Predictions of a model fitted to DFT for real and hypothetical materials (not calculations)

When In0.3125Ga0.6875As0.125Sb0.875/In0.0625Al0.625Ga0.3125As0.1875Sb0.8125 on In0.3125Al0.6875Sb(001) is calculated with ML-HSE06 + spin-orbit coupling (remark: this method failed a lab check), the valence band offset E$_{v}$(In$_{0.3125}$Ga$_{0.6875}$As$_{0.125}$Sb$_{0.875}$) − E$_{v}$(In$_{0.0625}$Al$_{0.625}$Ga$_{0.3125}$As$_{0.1875}$Sb$_{0.8125}$) is 0.23 eV.
We ran ML-r2SCAN, quasi-harmonic to first order on RhPdAl$_{2}$ (space group Pmma) and found that its r2SCAN-calculated average linear thermal expansivity at T = 300 K is 10.8 ×10⁻⁶ K⁻¹.
When MgSiO$_{3}$ (space group Ibam) is calculated with ML-HSE06, the optical permittivity ε$_{opt}$ is 2.42.
When the junction between Ga$_{0.0625}$In$_{0.9375}$Sb and In$_{0.8125}$Ga$_{0.1875}$As$_{0.5}$P$_{0.5}$, (001) orientation, at the in-plane lattice constant of InP is calculated with ML-HSE06 + spin-orbit coupling (remark: this method failed a lab check), the conduction band offset E$_{c}$(In$_{0.8125}$Ga$_{0.1875}$As$_{0.5}$P$_{0.5}$) − E$_{c}$(In$_{0.9375}$Ga$_{0.0625}$Sb) is -0.27 eV.